- calcium aluminum phosphide (Ca3Al2P4) in C2/c, C_Al center, at the chemical potential limit most favorable to the defect: ML-r²SCAN with HSE06 band edges (remark: further charges may be stable) formation energy ΔE_f with the Fermi level at the center of the bandgap 2.56 eV